Estimated by a model fitted to DFT

Within ML-predicted r2SCAN+rVV10, BeS(111)B (F-43m) on top of GaGeTe(0001) (R-3m) is found to have a separation work of 0.23 J/m².

Within ML-predicted r2SCAN+rVV10, ScSe(100) (Fm-3m) on top of Ta(110) (Im-3m) is found to have a separation work of 2.32 J/m².

WTe2(001) (Pmn21) on top of Co2Al9(101) (P21/c) was studied in ML-predicted r2SCAN+rVV10, where its separation work equals 1.15 J/m².

Within ML-predicted r2SCAN+rVV10, ThNiSn(110) (F-43m) on top of TiPtGe(110) (F-43m) is found to have a separation work of 2.66 J/m².